Learned estimates of DFT results for materials that may not exist (not first-principles results):

With ML-r2SCAN, we obtain for CaAg2AlTe4 (P3m1) a stiffness coefficient c33 of 56 GPa.
With ML-r2SCAN, we obtain for BaRuSi3 (#107) a stiffness coefficient c33 of 147 GPa.